Q: What does an ML model of a dielectric-dependent hybrid + SOC give for β-Al1.25In0.25Ga0.5O3/β-AlIn0.25Ga0.75O3, coherently strained to (−201)-oriented β-Al0.25Ga1.75O3 (remark: this method failed a lab check)?
A: The VBO (β-Al1.25In0.25Ga0.5O3 − β-AlIn0.25Ga0.75O3) is -0.07 eV.

Q: What does an ML model of a dielectric-dependent hybrid + SOC give for PbZr0.25Ti0.75O3/Ba0.5Pb0.5SnO3, coherently strained to (001)-oriented Ba0.5Ca0.5HfO3 (remark: this method failed a lab check)?
A: The VBO (PbZr0.25Ti0.75O3 − Ba0.5Pb0.5SnO3) is 0.96 eV.

Q: What does an ML model of a dielectric-dependent hybrid + SOC give for BaSnO3/BiSc0.25In0.75O3, coherently strained to (001)-oriented LaLu0.75Y0.25O3 (remark: this method failed a lab check)?
A: The VBO (BaSnO3 − BiSc0.25In0.75O3) is -1.01 eV.

Task: estimate the ML model of a dielectric-dependent hybrid + SOC result for CaSnO3/K0.5Ag0.5Ta0.75Sb0.25O3, coherently strained to (001)-oriented LaScO3 (remark: this method failed a lab check).
Answer: VBO (CaSnO3 − K0.5Ag0.5Ta0.75Sb0.25O3) -0.64 eV

Q: What does an ML model of a dielectric-dependent hybrid + SOC give for β-In0.25Ga1.75O3/β-Al1.25Ga0.75O3, coherently strained to (010)-oriented β-AlIn0.5Ga0.5O3 (remark: this method failed a lab check)?
A: The VBO (β-In0.25Ga1.75O3 − β-Al1.25Ga0.75O3) is 0.03 eV.

Task: estimate the ML model of a dielectric-dependent hybrid + SOC result for LaGa0.25Y0.75O3/LaScO3 on SrHfO3(001) (remark: this method failed a lab check).
Answer: VBO (LaGa0.25Y0.75O3 − LaScO3) -0.01 eV

Q: What does an ML model of a dielectric-dependent hybrid + SOC give for BaHf0.75Ti0.25O3/PbHfO3, coherently strained to (001)-oriented LaInO3 (remark: this method failed a lab check)?
A: The VBO (BaHf0.75Ti0.25O3 − PbHfO3) is -0.90 eV.

Task: estimate the ML model of a dielectric-dependent hybrid + SOC result for BaSn0.5Ti0.5O3/Y0.5Bi0.5ScO3 on BiScO3(001) (remark: this method failed a lab check).
Answer: VBO (BaSn0.5Ti0.5O3 − Y0.5Bi0.5ScO3) -1.12 eV